Surrogate-model predictions

[ML-r2SCAN+rVV10] CoSi2(111) on a LaSn3(111) substrate: work of separation (WoS) = 2.18 J/m²
[ML-r2SCAN+rVV10] MnPS3(001) on a B6P(01-12) substrate: work of separation (WoS) = 1.06 J/m²
[ML-r2SCAN+rVV10] NbC(100) on an AgInSe2(101) substrate (remark: this method failed a lab check: work of separation): work of separation (WoS) = 0.98 J/m²
[ML-r2SCAN+rVV10] TiAl(101)/baddeleyite-structured HfO2(001) interface (remark: this method failed a lab check: a work of adhesion's change between two substrates): interfacial cleavage energy = 1.96 J/m²
[ML-r2SCAN+rVV10] Fm-3m ZrC(100) on P42/mnm GeO2(100) (remark: this method failed a lab check: work of separation): work of separation (WoS) = 1.14 J/m²
[ML-r2SCAN+rVV10] YNi2(111) on a TiTe2(0001) substrate: work of separation (WoS) = 1.92 J/m²
[ML-r2SCAN+rVV10] Ni3Sn4(20-1) on an Ag(100) substrate: work of separation (WoS) = 1.85 J/m²
[ML-r2SCAN+rVV10] InGaO3(11-20) on a CuGaO2(01-12) substrate: work of separation (WoS) = 1.09 J/m²
[ML-r2SCAN+rVV10] R-3m LiPb(01-12) on Fm-3m Ir(100): work of separation (WoS) = 3.16 J/m²
[ML-r2SCAN+rVV10] Zr2Si(001) on a Mn2Au(103) substrate: work of separation (WoS) = 3 J/m²
[ML-r2SCAN+rVV10] ZrN(100) on a ScN(100) substrate (remark: this method failed a lab check: work of separation): work of separation (WoS) = 3.57 J/m²
[ML-r2SCAN+rVV10] TiRu(111) on a MoP2(111) substrate: work of separation (WoS) = 4.2 J/m²